# Estimates from a network trained on simulations for real and hypothetical materials (not calculations)

[ML-r²SCAN on a learned potential's paths] tetragonal Ra2CuTeO6 [I4/mmm, tetragonal], Cu_{i} diffusion, ion charge: 3, path: the easiest: migration barrier = 0.63 eV
[ML-r2SCAN] orthorhombic Hf2GaGe3 [Amm2, orthorhombic]: formation energy = -0.52 eV/atom
[ML-r2SCAN] monoclinic InNb3O9 [P21, monoclinic], neutral oxygen-site vacancy, oxygen-rich environment: formation energy = 4.31 eV
[an ML model of a dielectric-dependent hybrid+SOC] potassium tantalate–KTaxSb1−xO3 (x = 0.5) heterointerface, coherently strained to (001)-oriented Ba0.5Sr0.5TiO3 (remark: this method failed a lab check): hole barrier from the first layer into the second = 0.32 eV
[ML-r²SCAN with HSE06 band edges] rhombohedral ZnGa4As4S [R3m, rhombohedral], lithium substituting for zinc (remark: further charges may be stable): transition level above valence band (0/-1) = 0.03 eV
[ML-r²SCAN+rVV10 with HSE06 band edges] Fm-3m Cs2SnCl6(110) on Pnma LaScO3(001): valence offset (film less substrate) = -2.08 eV
[ML-r2SCAN] hexagonal SrBi4Si3O13 [P63, hexagonal]: static dielectric constant = 26.1
[ML-HSE06] SrSnTeO6 [P312], Co on Sr's site (remark: further charges may be stable): transition level above valence band (0/-1) = 3.95 eV
[ML-HSE06] a-As38Si6Se56 (remark: a learned potential made the glass): predicted gap without tail states = 2.29 eV
[ML-r2SCAN] TiGa3/SiGe(001): interface energy = 1.08 J/m²
[ML-r2SCAN] monoclinic Zr6N5 (10-1) [C2/m, monoclinic]: adsorption energy of F by r2SCAN = -2.37 eV
[ML-r²SCAN with HSE06's shift] amorphous La84Cu16 oxide (remark: a learned potential made the glass; this method failed a lab check): predicted Tauc gap = 4.17 eV
[ML-HSE06] C-type Er2Si2O7 (111), from the bulk band edges (remark: 4f levels left out): ionization potential = 7.49 eV
[ML-r²SCAN+rVV10] triclinic C5H7I3N2 [P-1, triclinic]: hole mass = 2.18 m_e
[ML-r²SCAN+rVV10] rhombohedral RbTmO2(10-14) with a cubic ScPd3(110) overlayer (remark: this method failed a lab check): work of separation = 1.47 J/m²
[ML-HSE06+SOC] InxGa1−xAs (x = 0.9375)–AlAs1−xSbx (x = 0.5) heterointerface, coherently strained to (001)-oriented InP (remark: this method failed a lab check): hole barrier from the first layer into the second = 0.16 eV